Ti5Si3/β-Ga2O3(100) interface / ML-r²SCAN with HSE06 band edges (remark: this method failed a lab check) / electron barrier: 0.14 eV